Calculated results with some random noise added

crystal  system  functional  remark  result
4H-SiC  single Mg atom replacing Si and substitutional B on the C site on neighbouring sites  approximate HSE06  B_C–Mg_Si(+3) can rearrange into a lower defect; B_C–Mg_Si can rearrange into a lower defect  position of the +3/-1 level above the VBM 0.91 eV
monoclinic HfO2  substitutional sulfur on the oxygen sublattice  approximate HSE06  the host may rearrange around S_O(+6); S_O(+6) may not be converged  transition level for +6/+4 relative to the VBM 0.99 eV